# Surrogate-model predictions for known or invented materials

[ML-r2SCAN+rVV10] MgAg2GeTe4 (#121), at T = 300 K: median free path (heat carriers) = 14.8 nm
[ML-r2SCAN meta-GGA] Li4Be3V3O12Cl (#218), at T = 300 K: median free path (heat carriers) = 91 nm